Estimated by a model fitted to DFT

According to estimated HSE06, Ni(i) diffusion in 4H-SiC (space group P63mc, hexagonal) (+1 charge state) has a migration barrier of 1.63 eV.